Surrogate-model predictions

Crystal & System & Method & Binding energy (Zn_Si[0] + Cl_i[+] → (Zn_Si–Cl_i)[+], positive if bound) [eV] \\
\hline
Si & substitutional Zn neighboring the Cl interstitial & surrogate HSE & 1.24 \\